# Approximate values from a learned model for known or invented materials (not simulated directly)

ML-r2SCAN+rVV10 run on AuSn(10-11) [P63/mmc] covered by NaBr(100) [Fm-3m] (remark: this method failed a lab check) finished: work of separation = 0.44 J/m2
ML-r2SCAN+rVV10 run on P4/nmm BaHCl(001) on Cmc21 Si2N2O(110) (remark: this method failed a lab check) finished: work of separation = 0.80 J/m2